Learned estimates of DFT results for known or invented materials.

[an ML model of a dielectric-dependent hybrid + SOC] β-Al1.25In0.5Ga0.25O3/β-In0.25Ga1.75O3 on β-Al0.25In0.25Ga1.5O3(001) (remark: this method failed a lab check): barrier height for electrons going from β-Al1.25In0.5Ga0.25O3 to β-In0.25Ga1.75O3 = -0.6 eV
[ML-HSE06] orthorhombic Na4CdP2 (I212121), (011) facet, from the bulk band edges: E_vac − E_VBM = 3.1 eV
[ML-HSE06] tetragonal K2TeCl4 (I4/mmm), (110) facet, from the bulk band edges: E_vac − E_VBM = 6.1 eV
[ML-r2SCAN] tetragonal Zn14Ni (P42/mnm): predicted E_g = 0.0 eV
[ML-r²SCAN and r²SCAN+rVV10] monoclinic KAcTiS4 (P21/m): high-frequency dielectric constant = 4.6
[ML-r2SCAN] Ba3RhPt (C2/m): ħω_p = 2.2 eV
[ML-r²SCAN with hybrid band edges] a-Si0.5B0.5O1.27N0.32/Si interface (remark: a learned potential made the glass; this method failed a lab check): barrier height for electrons going from Si to Si0.5B0.5O1.27N0.32 = 3.2 eV
[ML-r2SCAN] rhombohedral Zn2Ga6Al (R3): ħω_p = 7.6 eV
[ML-r2SCAN] Tc3Cu on top of a-HfO2 (remark: a learned potential made the glass): work of adhesion W_ad for rigid separation = 2.1 J/m²
[ML-r2SCAN] tetragonal RuPt8 (I4/mmm): formation energy from the elements = 0.0 eV/atom
[ML-HSE06] monoclinic Sn2Ta2O7 (C2/m): formation energy from the elements = -2.2 eV/atom
[ML-r2SCAN] YNbGa3Ir2Ru (P-6m2): predicted E_g = 0.0 eV
[ML-r2SCAN] Ge4TiMo3 (Pmmm): ħω_p = 4.2 eV
[ML-r²SCAN+rVV10 with HSE06 band edges] 1L PtTe2 on a ZrN(100) electrode (remark: this method failed a lab check): n-type SBH = 0.6 eV
[ML-r2SCAN] fcc Al, isolated Si impurity: ΔH_sol (elemental solute reference) = 0.7 eV
[ML-r2SCAN] tetragonal Mo31Rh5Fe4 (P4/nmm): formation energy from the elements = 0.0 eV/atom
[ML-r2SCAN] monoclinic InNb3O9 (P21/m): directionally averaged lattice thermal conductivity κ_l at 300 K for a monoisotopic composition (Peierls–Boltzmann equation, r2SCAN) = 2.5 W m-1 K-1
[ML-r²SCAN+rVV10] K(110) on top of V-terminated cubic perovskite-structured SrVO3(001) (remark: this method failed a lab check): work of separation W_sep = 1.3 J/m²
[ML-r2SCAN] Sr8ThTi7O24 (I4mm), neutral Th vacancy, Th-rich: formation energy E_f = 14.9 eV
[ML-HSE06] monoclinic Ag2CdSnSeS3 (Cm), substitutional strontium on the silver site (Sr_{Ag}) (remark: further charges may be stable): (+/0) defect level above the top of the valence band = 1.1 eV
[ML-r²SCAN+rVV10] rhombohedral Sr2Pt (R-3m), Sr–Pt exchange defect, charge: 0: antisite pair formation energy (nearby sites) = 4.8 eV
[ML-r²SCAN with hybrid band edges] a-Be0.6La0.4O1.2/1L WSe2 interface (remark: a learned potential made the glass; this method failed a lab check): barrier height for electrons going from WSe2 to Be0.6La0.4O1.2 = 3.0 eV
[ML-r2SCAN] Ti4Mo5N9 (P-6m2): ρ(300 K) = 43 μΩ·cm
[ML-rev-vdW-DF2] Ge2As2Se5 (P-3m1): formation energy from the elements = -0.2 eV/atom